orthorhombic Ba5Sb4(100) grown on tetragonal CdZnTe2(001) [zincblende (100)]
functional: ML-r2SCAN+rVV10
interface dipole: -0.28 eV

platinum tin sulfide PtSnS4 [C2/m, no. 12]
functional: ML-r2SCAN
r2SCAN band gap without spin-orbit coupling: 1.40 eV